Properties predicted by machine learning for real and hypothetical materials

Ge1 S3 Te2 Y6 in C2/m was studied in ML-r2SCAN, where its lowest free-carrier plasma energy equals 2.49 eV.